{"compound": "monoclinic Ni₃Sn₄ (201̄)/cubic SrN₂O₆ (111)", "method": "ML-r2SCAN+rVV10 with HSE06 band edges", "remark": "this method failed a lab check", "electron barrier [eV]": 0.81}
{"compound": "tetragonal BaNb₄O₆ (001)/hexagonal AlN (101̄0)", "method": "ML-r2SCAN+rVV10 with HSE06 band edges", "remark": "this method failed a lab check", "electron barrier [eV]": 3.05}
{"compound": "cubic LaSn₃ (110)/rhombohedral B₆P (011̄2)", "method": "ML-r2SCAN+rVV10 with HSE06 band edges", "remark": "this method failed a lab check", "electron barrier [eV]": 1.35}
{"compound": "tetragonal W₅Si₃ (100)/hexagonal CdSe (101̄0)", "method": "ML-r2SCAN+rVV10 with HSE06 band edges", "remark": "this method failed a lab check", "electron barrier [eV]": -0.02}
{"compound": "fcc Au (111)/rhombohedral KPrTe₂ (101̄4)", "method": "ML-r2SCAN+rVV10 with HSE06 band edges", "remark": "this method failed a lab check; 4f levels left out", "electron barrier [eV]": 0.69}
{"compound": "tetragonal MoSi₂ (001)/hexagonal Sc₂O₂S (0001)", "method": "ML-r2SCAN+rVV10 with HSE06 band edges", "remark": "this method failed a lab check", "electron barrier [eV]": 0.82}
{"compound": "rhombohedral Sb (0001)/cubic SiC₂N₄ (100)", "method": "ML-r2SCAN+rVV10 with HSE06 band edges", "remark": "this method failed a lab check", "electron barrier [eV]": 3.04}
{"compound": "I4/mmm La2BiO2(101) on F-43m AlAs(110)", "method": "ML-r2SCAN+rVV10 with HSE06 band edges", "remark": "this method failed a lab check", "electron barrier [eV]": 0.74}
{"compound": "hexagonal NbN (101̄1)/cubic GaAs (110)", "method": "ML-r2SCAN+rVV10 with HSE06 band edges", "remark": "this method failed a lab check", "electron barrier [eV]": 0.78}
{"compound": "I4/mmm MoSi2(110) on R-3m TlBiTe2(10-14)", "method": "ML-r2SCAN+rVV10 with HSE06 band edges", "remark": "this method failed a lab check", "electron barrier [eV]": -0.42}
{"compound": "hexagonal NbSi₂ (101̄0)/ferroelectric orthorhombic ZrO₂ (110)", "method": "ML-r2SCAN+rVV10 with HSE06 band edges", "remark": "this method failed a lab check", "electron barrier [eV]": 1.41}
{"compound": "P42/mnm RuO2(110) on Pmc21 AlGaN2(010) [wurtzite (10-10)], fit 2", "method": "ML-r2SCAN+rVV10 with HSE06 band edges", "remark": "this method failed a lab check", "electron barrier [eV]": 2.85}
{"compound": "R-3c LaCuO3(01-12) on P63/mmc WS2(0001)", "method": "ML-r2SCAN+rVV10 with HSE06 band edges", "remark": "this method failed a lab check", "electron barrier [eV]": 0.93}
{"compound": "Fm-3m Pt(111) on R-3 Zn2SiO4(11-20)", "method": "ML-r2SCAN+rVV10 with HSE06 band edges", "remark": "this method failed a lab check", "electron barrier [eV]": 2.27}
{"compound": "rhombohedral Ti₅Al₂C₃ (0001)/HgCl₂ (100) (Fm3̄m)", "method": "ML-r2SCAN+rVV10 with HSE06 band edges", "remark": "this method failed a lab check", "electron barrier [eV]": 0.63}
{"compound": "orthorhombic V₃B₄ (001)/rhombohedral Bi₂Te₂Se (0001)", "method": "ML-r2SCAN+rVV10 with HSE06 band edges", "remark": "this method failed a lab check", "electron barrier [eV]": -0.75}